Surrogate-model predictions

Q: What does ML-r2SCAN+rVV10 give for Ti(0001) on top of Mo-terminated Mo$_3$Si(001) (remark: this method has passed no lab check, and failed one on pairs that react)?
A: The work of separation W$_{sep}$ is 4.75 J/m2.

Task: estimate the ML-r2SCAN+rVV10 result for rhombohedral B$_6$P(01$\bar{1}$2) deposited on monoclinic Ba$_2$TiO$_4$(010).
Answer: work of separation W$_{sep}$ 1.11 J/m2

Q: What does ML-r2SCAN+rVV10 give for tetragonal CrO$_2$(100) deposited on CsCl-type YAg(111)?
A: The work of separation W$_{sep}$ is 3.8 J/m2.

Task: estimate the ML-r2SCAN+rVV10 result for cubic ZrRh$_3$(111) deposited on cubic HgF$_2$(100) (remark: this method failed a lab check: work of separation).
Answer: work of separation W$_{sep}$ 3.13 J/m2

Task: estimate the ML-r2SCAN+rVV10 result for P63/mcm Hf5Ge3(0001) on Fd-3m Ge(111) (remark: this method failed a lab check: work of separation).
Answer: work of separation W$_{sep}$ 2.71 J/m2

Task: estimate the ML-r2SCAN+rVV10 result for cubic YIr$_2$(100) deposited on M-NdNbO$_4$(010) (remark: this method failed a lab check: work of separation).
Answer: work of separation W$_{sep}$ 1.78 J/m2

Task: estimate the ML-r2SCAN+rVV10 result for trigonal HfTe$_2$(0001) deposited on body-centered cubic Na(110).
Answer: work of separation W$_{sep}$ 0.86 J/m2

Task: estimate the ML-r2SCAN+rVV10 result for C2221 BaNb2O6(010) on R3m GeTe(11-20).
Answer: work of separation W$_{sep}$ 0.55 J/m2

Task: estimate the ML-r2SCAN+rVV10 result for monoclinic Ta$_2$Te$_3$(20$\bar{1}$) deposited on tetragonal SrCu$_2$O$_2$(100) (remark: this method failed a lab check: work of separation).
Answer: work of separation W$_{sep}$ 0.75 J/m2

Q: What does ML-r2SCAN+rVV10 give for hexagonal Be(10$\bar{1}$0) deposited on MAX-phase Zr$_2$InN(0001)?
A: The work of separation W$_{sep}$ is 4 J/m2.

Q: What does ML-r2SCAN+rVV10 give for Pnnm CuSe2(010) on Pm-3m Ba3SnO(100)?
A: The work of separation W$_{sep}$ is 2.07 J/m2.

Q: What does ML-r2SCAN+rVV10 give for Fm-3m LiH(100) on P4/nmm BiOBr(001)?
A: The work of separation W$_{sep}$ is 0.35 J/m2.

Task: estimate the ML-r2SCAN+rVV10 result for CsCl-type VTc(110) deposited on tetragonal CdSiAs$_2$(101) (remark: this method failed a lab check: work of separation).
Answer: work of separation W$_{sep}$ 2.15 J/m2

Q: What does ML-r2SCAN+rVV10 give for Co(0001) on top of MoN(10$\bar{1}$1) (remark: this method has passed no lab check, and failed one on pairs that react)?
A: The work of separation W$_{sep}$ is 3.41 J/m2.

Task: estimate the ML-r2SCAN+rVV10 result for Al(111) on top of Mo$_2$C(101) (remark: this method has passed no lab check, and failed one on pairs that react).
Answer: work of separation W$_{sep}$ 3.43 J/m2

Q: What does ML-r2SCAN+rVV10 give for cubic ScSe(100) deposited on cubic MgAu(111)?
A: The work of separation W$_{sep}$ is 1.24 J/m2.

Q: What does ML-r2SCAN+rVV10 give for Fm-3m HgF2(110) on Pnma CaSnO3(010)?
A: The work of separation W$_{sep}$ is 1.71 J/m2.

Q: What does ML-r2SCAN+rVV10 give for hexagonal YGa$_2$(11$\bar{2}$0) deposited on AlB2-type ThNi$_2$(0001)?
A: The work of separation W$_{sep}$ is 3.66 J/m2.

Q: What does ML-r2SCAN+rVV10 give for Pm-3m LaPb3(110) on R-3m B(11-20) (remark: this method failed a lab check: work of separation)?
A: The work of separation W$_{sep}$ is 2.26 J/m2.

Q: What does ML-r2SCAN+rVV10 give for body-centered cubic Ta(111) deposited on α-V$_3$S(110)?
A: The work of separation W$_{sep}$ is 4.06 J/m2.

Task: estimate the ML-r2SCAN+rVV10 result for tetragonal Hf$_2$Si(001) deposited on B1 LiH(100) (remark: this method failed a lab check: work of separation).
Answer: work of separation W$_{sep}$ 1.4 J/m2

Task: estimate the ML-r2SCAN+rVV10 result for CuPd(110) on TiN(001) (rock salt structure) (remark: this method has passed no lab check, and failed one on pairs that react).
Answer: work of separation W$_{sep}$ 2.22 J/m2

Task: estimate the ML-r2SCAN+rVV10 result for CsCl-type YAg(110) deposited on orthorhombic YF$_3$(010) (remark: this method failed a lab check: work of separation).
Answer: work of separation W$_{sep}$ 0.86 J/m2

Task: estimate the ML-r2SCAN+rVV10 result for P63/mmc WB2(0001) on P-421c Pd4S(001).
Answer: work of separation W$_{sep}$ 5 J/m2

Q: What does ML-r2SCAN+rVV10 give for cubic HfW$_2$(111) deposited on cubic ScAs(100)?
A: The work of separation W$_{sep}$ is 2.99 J/m2.

Task: estimate the ML-r2SCAN+rVV10 result for tetragonal YSi$_2$(001) deposited on face-centered cubic Pd(111).
Answer: work of separation W$_{sep}$ 4.09 J/m2

Task: estimate the ML-r2SCAN+rVV10 result for hexagonal TiSe(10$\bar{1}$0) deposited on cubic Ta$_3$Al$_2$C(100).
Answer: work of separation W$_{sep}$ 2.67 J/m2

Q: What does ML-r2SCAN+rVV10 give for pyrite CuS$_2$(100) deposited on cubic ZnGa$_2$O$_4$(100) (remark: this method failed a lab check: work of separation)?
A: The work of separation W$_{sep}$ is 1.2 J/m2.

Task: estimate the ML-r2SCAN+rVV10 result for tetragonal NbAs(001) deposited on cubic ZnS(110) (remark: this method failed a lab check: work of separation).
Answer: work of separation W$_{sep}$ 2.06 J/m2

Q: What does ML-r2SCAN+rVV10 give for Cmcm Y3Ge4(001) on Fm-3m ScS(100)?
A: The work of separation W$_{sep}$ is 0.94 J/m2.

Q: What does ML-r2SCAN+rVV10 give for face-centered cubic Pd(100) deposited on tetragonal TbPO$_4$(110) (remark: this method failed a lab check: work of separation)?
A: The work of separation W$_{sep}$ is 0.94 J/m2.

Q: What does ML-r2SCAN+rVV10 give for TiSi$_2$(001) (Cmcm) deposited on trigonal BaMg$_2$P$_2$(10$\bar{1}$1) (remark: this method failed a lab check: work of separation)?
A: The work of separation W$_{sep}$ is 1.04 J/m2.